Machine-learning estimates for real and hypothetical materials:

| formula | functional | remark | ε(0) |
|---|---|---|---|
| amorphous Si<sub>0.45</sub>Te<sub>0.4</sub>Sr<sub>0.15</sub>O<sub>1.85</sub> | ML-r2SCAN meta-GGA | a learned potential made the glass | 10.4 |
| amorphous Ge<sub>0.65</sub>Sr<sub>0.21</sub>Al<sub>0.14</sub>O<sub>1.72</sub> | ML-r2SCAN meta-GGA | a learned potential made the glass | 8.7 |
| amorphous Hf67Ti17Lu9Sc7 oxide | ML-r2SCAN meta-GGA | a learned potential made the glass | 20.1 |
| amorphous Zr<sub>0.53</sub>W<sub>0.47</sub>O<sub>2.47</sub> | ML-r2SCAN meta-GGA | a learned potential made the glass | 15.0 |
| amorphous Hf<sub>0.67</sub>Y<sub>0.33</sub>O<sub>x</sub>N<sub>y</sub> (N/(N+O) = 0.08) | ML-r2SCAN meta-GGA | a learned potential made the glass | 20.0 |
| amorphous Ga<sub>18</sub>Se<sub>55</sub>Si<sub>27</sub> | ML-r2SCAN meta-GGA | a learned potential made the glass | 9.8 |
| amorphous Te<sub>0.61</sub>Bi<sub>0.37</sub>Si<sub>0.02</sub>O<sub>1.815</sub> | ML-r2SCAN meta-GGA | a learned potential made the glass | 24.2 |
| amorphous Zr<sub>0.86</sub>Ge<sub>0.11</sub>Mg<sub>0.03</sub>O<sub>1.97</sub> | ML-r2SCAN meta-GGA | a learned potential made the glass | 21.6 |
| amorphous Ba<sub>0.59</sub>B<sub>0.41</sub>O<sub>1.205</sub> | ML-r2SCAN meta-GGA | a learned potential made the glass | 12.3 |
| amorphous La<sub>0.85</sub>Ca<sub>0.1</sub>Si<sub>0.05</sub>O<sub>1.475</sub> | ML-r2SCAN meta-GGA | a learned potential made the glass | 24.8 |
| amorphous Te<sub>0.82</sub>Ti<sub>0.18</sub>O<sub>2</sub> | ML-r2SCAN meta-GGA | a learned potential made the glass | 24.2 |
| amorphous Si45La42W13 oxide | ML-r2SCAN meta-GGA | a learned potential made the glass | 12.7 |
| amorphous H<sub>0.35</sub>Si<sub>0.33</sub>C<sub>0.32</sub> (ρ = 2.100 g/cm³) | ML-r2SCAN meta-GGA | a learned potential made the glass | 6.89 |
| amorphous Ge<sub>14</sub>In<sub>32</sub>S<sub>48</sub>Te<sub>6</sub> | ML-r2SCAN meta-GGA | a learned potential made the glass | 19.6 |
| amorphous Si<sub>55</sub>Te<sub>45</sub> | ML-r2SCAN meta-GGA | a learned potential made the glass | 12.2 |
| amorphous Si82Au18 oxide | ML-r2SCAN meta-GGA | a learned potential made the glass | 4.72 |